Estimated by a model fitted to DFT

1. cubic diamond (C), Na_i–Al_C: ML-estimated HSE pair binding energy (neutral pair from neutral constituents, energy released on pairing) 5.73 eV
2. rutile TiO2 (space group P42/mnm), S on O's site next to interstitial H: ML-HSE pair binding energy (Fermi level at the host's own trapped hole's level, energy released on pairing) -0.73 eV